Calculated results with some random noise added

crystal	symmetry	system	theory	remark	result
zircon-type ZrSiO4	-	vacancy-phosphorus pair (V_O–P_Si)	approximate DFT-HSE06	-	binding energy for p-type limit, EF = Ev (positive if bound) -0.54 eV
molybdenite (molybdenum disulphide)	P6_3/mmc	nitrogen-nitrogen pair (N_S–N_S)	approximate DFT-HSE06	N_S–N_S(-2) has its parts in two layers	binding energy for (N_S-N_S)^2- formed from N_S^- + N_S^- (positive if bound) -0.53 eV
cubic scandia	Ia-3	hydrogen-magnesium pair (H_i–Mg_Sc)	approximate DFT-HSE06	-	binding energy for (Mg_Sc-H_i)^+ formed from Mg_Sc^0 + H_i^+ (positive if bound) 0.18 eV
zircon-type hafnium silicate	-	vacancy-phosphorus pair (V_Si–P_Si)	approximate DFT-HSE06	P_Si–v_Si(-3) may not be converged; P_Si–v_Si can rearrange into a lower defect; v_Si(-4) may not be converged; v_Si can rearrange into a lower defect	binding energy for EF = Ev + Eg/2 (positive if bound) 0.55 eV
alpha-quartz germania	P3_121	yttrium-fluorine pair (Y_Ge–F_O)	approximate DFT-HSE06	Y_Ge can rearrange into a lower defect	binding energy for (F_O-Y_Ge)^2- formed from F_O^- + Y_Ge^- (positive if bound) 0.23 eV
zinc-blende gallium arsenide	F-43m	tellurium-nitrogen pair (Te_As–N_As)	approximate DFT-HSE06	-	binding energy for (N_As-Te_As)^+ formed from N_As^0 + Te_As^+ (positive if bound) 0.03 eV
cassiterite (tin dioxide)	-	vacancy-gallium pair (V_O–Ga_Sn)	approximate DFT-HSE06	-	binding energy for (Ga_Sn-V_O)^+ formed from Ga_Sn^- + V_O^2+ (positive if bound) 1.54 eV
zinc-blende SiGe	F-43m	B on Si's site next to interstitial H, an ordered alloy	approximate DFT-HSE06	B_Si–H_i(0) can rearrange into a lower defect; B_Si(-1) can rearrange into a lower defect	binding energy for n-type limit, EF = Ec (positive if bound) -0.63 eV
hexagonal lanthana	P-3m1	germanium-aluminum pair (Ge_La–Al_La)	approximate DFT-HSE06	-	binding energy for neutral defects (positive if bound) 0.13 eV
4H-silicon carbide	-	oxygen-magnesium pair (O_i–Mg_Si)	approximate DFT-HSE06	-	binding energy for (Mg_Si-O_i)^0 formed from Mg_Si^0 + O_i^0 (positive if bound) 1.53 eV
θ-Al2O3	C2/m	Hf on Al's site next to Hf on Al's site	approximate DFT-HSE06	-	binding energy for (Hf_Al-Hf_Al)^0 formed from Hf_Al^0 + Hf_Al^0 (positive if bound) 0.97 eV
diamond cubic silicon	-	oxygen-indium pair (O_i–In_Si)	approximate DFT-HSE06	-	binding energy for (In_Si-O_i)^- formed from In_Si^- + O_i^0 (positive if bound) -0.3 eV